Formula  Symmetry  Theory  B_0 [GPa]
MoAu6  P6_3/m  ML-r²SCAN  156
BaAgIn  Pnma  ML-r²SCAN  36.2
Cs6GaBi3  P2_1/m  ML-r2SCAN+rVV10  13.9
Sm2O2Se  P-3m1  ML-r²SCAN  113
Tl4PbBi3  Im-3m  ML-r²SCAN  40.0
CaY4Sb4Te  I4/mmm  ML-r2SCAN+rVV10  60
rubidium hexafluoroarsenate  R-3m  ML-r²SCAN  18.1
Pd11Ir  P-62m  ML-r²SCAN  194
Zr2Ti10Al3Cu5  C2/m  ML-r²SCAN  124
Ta6AlZn3N13  C2/m  ML-r²SCAN  220
V6W5Ir  Immm  ML-r2SCAN+rVV10  277
Al3HfN4  Pm-3m  ML-r²SCAN  257